Within ML-r²SCAN+rVV10 with HSE06 band edges, Ag(100) on a MgB4(100) substrate (remark: this method failed a lab check) is found to have a Schottky barrier Φ_p of -0.35 eV.
Sr3Sc3Mn4Fe4Sn2 [P4mm, tetragonal] was studied in ML-r2SCAN, where its smallest principal plasma frequency equals 0.64 eV.
Within ML-r²SCAN+rVV10 with HSE06 band edges, In on Cd's site in CdZn4Te4S [Imm2] (in the growth that favours it most) (remark: further charges may be stable) is found to have a defect formation energy ΔH_D,q (q = 0, E_F = E_V) of 1.10 eV.
Ca4GaON3 [Pbca, orthorhombic] was studied in ML-r²SCAN with spin–orbit coupling, where its valence-band linear Rashba/Dresselhaus spin-splitting coefficient equals 0.0000 eV Å.
Within ML-r2SCAN, the neutral point defect V_Rh in RhPdSi2 [P2_1/m, monoclinic] (Rh-rich) is found to have a formation energy of the unrelaxed defect of 3.58 eV.
Ba2SrSb2 [Ibam, orthorhombic] was studied in ML-r²SCAN+rVV10 and r²SCAN, where its E_b (hole polaron) equals 22.2 meV.
Within ML-r2SCAN, Hf3TaCr4 [P4/mmm, tetragonal] is found to have a bulk modulus B of 121 GPa.
Within ML-r2SCAN, Zn8In14Se21S3Br2 [Fmm2, orthorhombic] is found to have an energy of the next conduction band above the lowest one of 0.49 eV.